Estimates, from a fitted model

Columns: ML-estimated band gap E_g [eV]; ML-estimated formation enthalpy [eV per atom]; ML-estimated bulk modulus [GPa]
WS1.2O0.8 = 1.90 -1.26 77
CaLi2GeSe4 (I-42m) = 2.49 -1.24 36
Ga0.4In0.6N = 1.61 -0.32 150
La0.15Eu2Ti0.85O5 (Pnma) = 3.32 -3.50 140
Ni0.05Ir0.95Sb2 = 0.61 -0.39 140
ZrCa2Ge2Ni4O12 = 3.65 -2.28 150
C6H6OIn0.12N1.88 (P21/c) = 2.19 -0.09 13
LiSb3Ba0.5Pb0.5S6 = 1.53 -0.66 30
KDyCdS3 = 3.18 -1.66 36
SiSn3 = 0.42 0.02 55
Se0.98O0.02 (P3_221) = 1.91 0.00 14
Zr0.12Ta1.88N3.03O0.12 = 1.70 -1.22 280
Mn5Si2H4Se10 = 2.61 -0.57 31
Ce(GaS2)3 = 2.27 -1.33 51
H8SeC4Br4 = 2.94 -0.13 9
Ga2GePbSe5.7S0.3 = 2.00 -0.57 33
KYbZnS3 = 2.47 -1.68 38
Pr4BrF3O4 = 5.25 -3.96 100
KCl0.9F0.1 = 8.31 -2.29 19
TaS2.55Se0.45 = 0.64 -0.97 50
Sr3S4 = 2.61 -2.05 49
K0.2Na0.8Fe1.7As2 (I4/mmm) = 0.30 -0.35 42
Si3As3Ir0.95Os0.05 = 1.23 -0.39 120
TlTe0.62Ge0.38Br3 = 1.90 -0.67 17
Mg2In2TeSe4O6 = 2.43 -1.40 48
YHfAgSe4 = 1.29 -1.44 62
LuAgSeO = 2.10 -2.05 90
SnBiBO4 = 2.87 -1.90 64
Na4Hg(SiSe3)2 = 2.44 -0.93 26
Sn1.4Te0.6SbS2I3 = 1.58 -0.37 19
KCd(BiO2)3 = 2.72 -1.32 46
Co2Cu3LiS5 = 0.58 -0.54 73